NbNi3/GaSb(110) contact by ML-r²SCAN with HSE06 band edges (remark: this method failed a lab check) -> n-type SBH 0.3 eV
rhombohedral BiSnAs2 (No. 166) by ML-r2SCAN -> plasma frequency 7.9 eV
stack with a mixed oxide of europium (75%) and yttrium (25%) between amorphous SiO2 and amorphous HfO2 by ML-r2SCAN (remark: a learned potential made the glass; this method failed a lab check; the HfO2 is largely crystalline) -> threshold voltage shift -0.40 V
largely disordered Sc/Al2O3 by ML-r2SCAN (remark: a learned potential made the glass) -> work of separation W_sep without relaxation 4.8 J m-2
tetragonal Pt5ZrGe (No. 123) by ML-r2SCAN -> bulk elastic modulus 219 GPa
amorphous Cu71Si29 oxide by ML-r2SCAN (remark: a learned potential made the glass) -> zero-frequency dielectric constant 9
tetragonal TiScO (No. 115) by ML-r²SCAN+U -> G-modulus 71 GPa
trigonal Mg4SrBaN4 (No. 164), (0001) surface, from the bulk band edges by ML-HSE06 -> valence band maximum below the vacuum level 2.3 eV
non-crystalline Co78Ti15B7 by ML-r2SCAN (remark: a learned potential made the glass) -> energy of formation from the elements 0.0 eV per atom
crystalline WZr on amorphous Al2O3 by ML-r2SCAN (remark: a learned potential made the glass) -> work of separation W_sep without relaxation 3.7 J m-2
89SiO2-11SrO glass (mol%) by ML-r2SCAN (remark: a learned potential made the glass) -> form. energy -3.0 eV per atom
monoclinic EuPdLa2O6 (No. 14) by ML-r2SCAN -> G-modulus 48 GPa
triclinic Y2SbCl4F5 (No. 2) by ML-r2SCAN -> predicted band gap E_g 4.0 eV
La4Ag3Ga (Amm2) by ML-r2SCAN -> G-modulus 13 GPa
C2/c SrGa4O7(100)/Fm-3m NiO(100) heterointerface by ML-r²SCAN+rVV10 with HSE06 band edges -> E_v(SrGa4O7) - E_v(NiO) -0.7 eV
orthorhombic indium tantalate (No. 63), V_In^×, In-rich regime by ML-r2SCAN -> formation energy 9.7 eV
monoclinic H12C22S2BrClO3 (No. 15) by ML-HSE06 -> predicted band gap E_g 2.7 eV
tetragonal Ti5Ge4 (No. 92), (302) surface by ML-PBEsol -> E_vac − E_F 4.3 eV
TlPbAs3S6 (Fdd2), (111) surface by ML-r²SCAN+rVV10 -> valence band maximum below the vacuum level 5.5 eV
orthorhombic Pt5La6 (No. 58), (011) surface by ML-r2SCAN -> E_vac − E_F 2.7 eV
I4/mmm In(101) on C2/c Al2Ge2O7(110) by ML-r²SCAN+rVV10 (remark: this method failed a lab check) -> W_sep 0.6 J m-2
amorphous Hf54La37Zr9 oxide by ML-r2SCAN (remark: a learned potential made the glass) -> zero-frequency dielectric constant 22
Sr2InGaS5 (Cmc21), (150) surface by ML-r2SCAN -> surface energy σ 0.6 J m-2
monoclinic AlIr7 (No. 12) by ML-r2SCAN -> G-modulus 189 GPa